Output of a DFT surrogate for materials that may not exist (not calculations)

Formula	Space group	Functional	Result
(001) tetragonal Ba2InGa3Ge4 surface	P-4m2, no. 115	an ML model of the study of adsorption in HSE06 (starting from r2SCAN's structures)	HSE06 adsorption energy of O -0.29 eV
(001) monoclinic Cu2ReBr6 surface	P21/c, no. 14	an ML model of the study of adsorption in HSE06 (starting from r2SCAN+rVV10's structures)	adsorption energy E_ads of CO calculated with the HSE06 hybrid functional -0.41 eV
(110) cubic MgS surface	F-43m, no. 216	an ML model of the study of adsorption in HSE06 (starting from r2SCAN's structures)	HSE06 adsorption energy of O 1.68 eV
(010) orthorhombic CeRhPt surface	Pnma, no. 62	ML-r²SCAN	r2SCAN-calculated adsorption energy E_ads for H2O -0.77 eV
(10-12) trigonal Mg4Ta2O9 surface	P-3c1, no. 165	an ML model of the study of adsorption in HSE06 (starting from r2SCAN's structures)	adsorption energy E_ads of OH calculated with the HSE06 hybrid functional 1.50 eV
(001) tetragonal LaNi2Ge2 surface	I4/mmm, no. 139	ML-RPBE	DFT (RPBE) adsorption energy for O* -1.37 eV
(100) monoclinic WMg surface	P2/m, no. 10	ML-r²SCAN	r2SCAN-calculated adsorption energy E_ads for OOH 2.02 eV
(001) tetragonal LaGe2Sc9 surface	I41/amd, no. 141	ML-RPBE	DFT (RPBE) adsorption energy for H* -0.96 eV